W4Ru3Ir9Ta4Zr12 (space group I4/mmm, tetragonal), (0 0 1) surface
functional: ML-r2SCAN meta-GGA
WF: 3.96 eV

Pd(111) bonded to TiSi2(010) (C49 type)
functional: ML-r2SCAN+rVV10
remark: this method failed a lab check
interface separation energy: 4.34 J/m²

β-Ga2O3(-201)/PtSb interface
functional: ML-r2SCAN with HSE06 band edges
remark: this method failed a lab check
n-type Schottky barrier height: 1.12 eV

MnAg2S2 (space group Ibam, orthorhombic), (1 1 0) surface
functional: ML-r2SCAN meta-GGA
surface energy γ: 0.36 J/m²

Mg5Si3O11 (space group P-31m, trigonal), (2-1-12) surface, from the bulk band edges
functional: ML-HSE06 hybrid DFT
ionization energy: 7.52 eV

amorphous Sb64Zn22Ge9Zr5 oxide
functional: ML-r2SCAN+rVV10
remark: a learned potential made the glass
Young modulus: 90 GPa

Na(110) on KCl(001) (rock salt structure)
functional: ML-r2SCAN+rVV10
remark: this method failed a lab check
interface separation energy: 0.19 J/m²

Ca4SSe3 (space group R3m)
functional: ML-r2SCAN+rVV10
average linear thermal expansion coefficient at 300 K: 5.9 ×10⁻⁶ K⁻¹

single-layer ZrSe2 supported on Ag(110)
functional: ML-r2SCAN+rVV10
unrelaxed interfacial cleavage energy: 0.89 J/m²

GeSe(100) [Pnma] on top of AlF3(10-11) [R-3c]
functional: ML-r2SCAN+rVV10 with HSE06 band edges
VBO (film − the substrate): 7.04 eV

Mo2CuBa6Br3O6 (space group P-1, triclinic)
functional: ML-HSE06 hybrid DFT
εs: 14.1

a-Ge26Si19Te6Se49 (at.%)
functional: ML-r2SCAN+D3
remark: a learned potential made the glass
estimated Eg excluding tail states: 1.68 eV

Ga9Cu11 (space group P2/m, monoclinic), (1 0 -1) surface
functional: an ML model of the study of adsorption in HSE06+D4 (starting from r2SCAN+rVV10's structures)
H* adsorption energy ΔE_ads (hybrid DFT, HSE06+D4): -0.14 eV

Tl2MoO4 (space group I23)
functional: ML-r2SCAN meta-GGA
modulus of rigidity (G): 9.3 GPa

PuW2O6 (space group Cc, monoclinic)
functional: ML-r2SCAN+U
hole effective mass mh*: 5.7 m_e

BaSr3P4Pd10 (space group R3, rhombohedral)
functional: ML-r2SCAN meta-GGA
average linear thermal expansion coefficient at 300 K: 14.3 ×10⁻⁶ K⁻¹